# Output of a DFT surrogate for known or invented materials (not first-principles results)

With ML-r²SCAN+rVV10, we obtain for non-crystalline (SnO2)0.667(Al2O3)0.18(Ta2O5)0.08(In2O3)0.073 (remark: a learned potential made the glass) a Young's modulus E of 132 GPa. With ML-DFT (r2SCAN), we obtain for MgSnAs2 (C2/c) (remark: without LO-TO splitting) a highest Γ-point phonon frequency of 260 cm-1. Calculations on amorphous Ta77Si15Al8 oxide with ML-DFT (r2SCAN) (remark: a learned potential made the glass) yield an estimated E_gap (incl. tail states) of 3.68 eV. Calculations on Mn2Sn2O5 (P63/mmc) with ML-hybrid DFT (HSE06) yield an estimated band gap Eg of 0.17 eV.